Surrogate-model predictions

Si-I, Bi in place of one Si atom next to an extra, interstitial Cr atom by ML-estimated HSE06 (remark: shallow levels aren't counted) -> +2/+1 ionization level above the VBM 0.53 eV
4H-SiC, Sr substituting for Si with a single Sc atom replacing Si as its nearest neighbour by ML-HSE06 (remark: shallow levels aren't counted) -> -1/-2 charge-state transition energy above the VBM 1.58 eV
monoclinic HfO2, complex of Sn occupying one Hf site and Lu occupying one Hf site at nearest-neighbour separation by ML-HSE06 (remark: shallow levels aren't counted) -> ε(+1/0) referenced to the valence band edge 0.24 eV
HfZrO4 in Pc, Na substituting for Zr and a single Y atom replacing Zr side by side, an ordered alloy by ML-HSE06 (remark: shallow levels aren't counted) -> +1/0 ionization level above the VBM 0.58 eV